Estimated by a model fitted to DFT

With ML-predicted r²SCAN+rVV10, we obtain for P63/mmc Tm(10-10) on Fm-3m NdTe(100) a work of separation of 1.5 J/m².
Calculations on palladium(001)/palladium monosilicide (011) with ML-predicted r²SCAN+rVV10 (remark: this method has passed no lab check, and failed one on pairs that react) yield a work of separation of 3.9 J/m².
Calculations on a film of orthorhombic Pd$_3$Te$_2$(110) on rock-salt neodymium monosulfide (100) with ML-predicted r²SCAN+rVV10 yield a work of separation of 1.5 J/m².
With ML-predicted r²SCAN+rVV10, we obtain for a film of orthorhombic AlGaN$_2$(010) [wurtzite (10-10)] on monoclinic HgCdO$_2$(100) a work of separation of 1 J/m².
Calculations on a film of orthorhombic lead chloride (001) on rhombohedral boron(10$\bar{1}$1) with ML-predicted r²SCAN+rVV10 yield a work of separation of 1.6 J/m².
Calculations on a film of tetragonal CoPt(101) on rhombohedral nickel carbide (10$\bar{1}$4) with ML-predicted r²SCAN+rVV10 yield a work of separation of 3.9 J/m².
Calculations on a film of NiAs-type rhodium monotelluride (10$\bar{1}$0) on β-W(110) with ML-predicted r²SCAN+rVV10 yield a work of separation of 3.3 J/m².
With ML-predicted r²SCAN+rVV10, we obtain for P21/c LaTaO4(100) on I4mm BaSrTi2O6(100) [perovskite (110)] a work of separation of 1.3 J/m².
Calculations on a film of trigonal magnesium chloride (0001) on β-PbF$_2$(111) with ML-predicted r²SCAN+rVV10 yield a work of separation of 0.2 J/m².
Calculations on Pm-3m TiRu(110) on P63/m Nb3Te4(10-10) with ML-predicted r²SCAN+rVV10 yield a work of separation of 2.1 J/m².
With ML-predicted r²SCAN+rVV10, we obtain for Fm-3m Co2FeAl(110) on P63/mmc PtSb(10-10) a work of separation of 2.6 J/m².
Calculations on a film of hexagonal lithium peroxide (10$\bar{1}$0) on cubic rubidium oxide (110) with ML-predicted r²SCAN+rVV10 yield a work of separation of 0.9 J/m².
With ML-predicted r²SCAN+rVV10, we obtain for a film of cubic LaNi$_2$(111) on cubic xenon(100) (remark: this method failed a lab check: work of separation) a work of separation of 0.2 J/m².
Calculations on nickel(001)/niobium monoboride (010) with ML-predicted r²SCAN+rVV10 (remark: this method has passed no lab check, and failed one on pairs that react) yield a work of separation of 4.7 J/m².
With ML-predicted r²SCAN+rVV10, we obtain for a film of hexagonal tantalum diboride (0001) on cubic ZrMo$_2$(111) a work of separation of 6.6 J/m².
With ML-predicted r²SCAN+rVV10, we obtain for a film of cubic ruthenium aluminide (110) on hexagonal titanium diboride (10$\bar{1}$1) a work of separation of 4.7 J/m².
With ML-predicted r²SCAN+rVV10, we obtain for a film of orthorhombic Ir$_2$Si(001) on rock-salt PaAs(100) a work of separation of 3.6 J/m².
With ML-predicted r²SCAN+rVV10, we obtain for a film of pyrite cobalt disulfide (100) on cubic ruthenium disulfide (100) (remark: this method failed a lab check: work of separation) a work of separation of 1.4 J/m².
Calculations on titanium(0001)/W-terminated tungsten carbide (0001) with ML-predicted r²SCAN+rVV10 (remark: this method has passed no lab check, and failed one on pairs that react) yield a work of separation of 5.3 J/m².
Calculations on a film of tetragonal VNi$_3$(001) on cubic sodium selenide (111) with ML-predicted r²SCAN+rVV10 (remark: this method failed a lab check: work of separation) yield a work of separation of 0.7 J/m².
Calculations on P63/mmc C(0001) on Im-3m V(100) with ML-predicted r²SCAN+rVV10 yield a work of separation of 2 J/m².
With ML-predicted r²SCAN+rVV10, we obtain for indium(101)/Ti-terminated pentatitanium trisilicide (10$\bar{1}$1) (remark: this method has passed no lab check, and failed one on pairs that react) a work of separation of 2.4 J/m².
Calculations on a film of delafossite PtCoO$_2$(01$\bar{1}$2) on rock-salt lithium iodide (100) with ML-predicted r²SCAN+rVV10 (remark: this method failed a lab check: work of separation) yield a work of separation of 0.7 J/m².
Calculations on a film of rhombohedral SrNiF$_6$(11$\bar{2}$0) on marcasite-type osmium diantimonide (010) with ML-predicted r²SCAN+rVV10 yield a work of separation of 1.7 J/m².
With ML-predicted r²SCAN+rVV10, we obtain for a film of cubic MgAu(110) on zircon-type terbium vanadate (100) (remark: this method failed a lab check: work of separation) a work of separation of 1 J/m².
Calculations on a film of hexagonal LaCu$_2$(0001) on rhombohedral sodium bifluoride (01$\bar{1}$2) with ML-predicted r²SCAN+rVV10 (remark: this method failed a lab check: work of separation) yield a work of separation of 0.3 J/m².
Calculations on a film of MAX-phase Ti$_2$GaN(10$\bar{1}$0) on tetragonal CoPt(001) with ML-predicted r²SCAN+rVV10 yield a work of separation of 3 J/m².
Calculations on a film of cubic TiRu(100) on tetragonal titanium diantimonide (101) with ML-predicted r²SCAN+rVV10 yield a work of separation of 3.4 J/m².
Calculations on P42/mnm IrO2(100) on P4/mmm FeNi(100) with ML-predicted r²SCAN+rVV10 yield a work of separation of 4.3 J/m².
With ML-predicted r²SCAN+rVV10, we obtain for Mg(0001) on NbN(110) (rock salt structure) (remark: this method has passed no lab check, and failed one on pairs that react) a work of separation of 2.3 J/m².
Calculations on a film of tetragonal tin(100) on tetragonal TiGa$_3$(001) with ML-predicted r²SCAN+rVV10 yield a work of separation of 1.9 J/m².
With ML-predicted r²SCAN+rVV10, we obtain for a film of trigonal IrGe$_4$(0001) on tetragonal tin(110) a work of separation of 1.7 J/m².